Be5Zn2Cd5N8 (Pmmn); ML-r²SCAN; electron polaron binding 37 meV
BaLa2ZnO5 (I4/mcm); ML-r²SCAN; electron polaron binding 167 meV
ZnGa2Se3O (P1); ML-r²SCAN; electron polaron binding 18 meV
SiP2Se6 (R3); ML-r2SCAN+rVV10 and r2SCAN; electron polaron binding 9 meV
SnGe(PO4)2 (C2/c); ML-r²SCAN; electron polaron binding 232 meV
silver gallium diselenide (I-42d); ML-r2SCAN+rVV10 and r2SCAN; electron polaron binding 6 meV
BiNb7O19 (P6322); ML-r²SCAN; electron polaron binding 315 meV
antimony oxysulfide (Pnma); ML-r2SCAN+U; electron polaron binding 40 meV
Ca6MgCd3Hg2Se12 (I-42m); ML-r2SCAN+rVV10 and r2SCAN; electron polaron binding 27 meV
CsLiGeO3 (Cmcm); ML-r²SCAN; electron polaron binding 125 meV
BeAl2Se4 (I-4); ML-r2SCAN+rVV10 and r2SCAN; electron polaron binding 27 meV
Zn3NiTeS3N8 (Pmm2); ML-r²SCAN; electron polaron binding 91 meV
BaP2O4 (C2); ML-r2SCAN+rVV10 and r2SCAN; electron polaron binding 255 meV
BaGa2Se4 (Fddd); ML-r2SCAN+rVV10 and r2SCAN; electron polaron binding 28 meV
SrLaPSe (R3m); ML-r2SCAN+rVV10 and r2SCAN; electron polaron binding 34 meV
Ag2BaSiSe2S2 (C2); ML-r²SCAN; electron polaron binding 24 meV
tantalum oxytrifluoride (P4/mmm); ML-r2SCAN+rVV10 and r2SCAN; electron polaron binding 252 meV
La2Si2O7 (C2/m); ML-r²SCAN; electron polaron binding 175 meV
NdCrS3 (P2_1/c); ML-r²SCAN; electron polaron binding 33 meV
Ba2C3O8 (P2_1/c); ML-r²SCAN; electron polaron binding 276 meV
Gd2OSeF2 (R-3m); ML-r²SCAN; electron polaron binding 199 meV
GeC (R3m); ML-r²SCAN; electron polaron binding 22 meV
Sr3Ga3SbSi2O14 (P321); ML-r²SCAN; electron polaron binding 141 meV
lanthanum fluoride selenide (P6_3/mmc); ML-r²SCAN; electron polaron binding 58 meV